Estimates from a network trained on simulations (not simulated directly).

[ML-r²SCAN+rVV10] cubic Al3Fe13 [Pm-3m, No. 221], (211) surface: surface formation energy = 2.65 J m⁻²
[ML-r²SCAN+rVV10 with HSE06 band edges] CuAu(101) on CeO2(110) (fluorite structure): n-type Schottky barrier height = 1.07 eV
[ML-DFT (r2SCAN)] rhombohedral InLiS2 [R3m, No. 160], (10-17) surface: surface formation energy = 0.46 J m⁻²
[an ML model of a dielectric-dependent hybrid with spin–orbit coupling] β-Al0.5Ga1.5O3/β-Al1.25In0.5Ga0.25O3 on β-Al0.25In0.5Ga1.25O3(−201) (remark: this method failed a lab check): VBM of β-Al0.5Ga1.5O3 relative to β-Al1.25In0.5Ga0.25O3 = 0.08 eV